Properties predicted by machine learning for real and hypothetical materials

[ML-r²SCAN+rVV10 with HSE06 band edges] ZrSiTe/1L WSi2N4 contact (remark: this method failed a lab check): electron barrier = 1.90 eV